Surrogate-model predictions

ML-estimated r²SCAN+rVV10 gives the Pm-3m MgAg(100)/Fm-3m YSb(100) interface a W$_{sep}$ of 1.22 J/m².
ML-estimated r²SCAN+rVV10 predicts that the Pm-3m NbIr$_3$(100)/Pm-3m BaMoO$_3$(100) interface has a W$_{sep}$ of 4.12 J/m².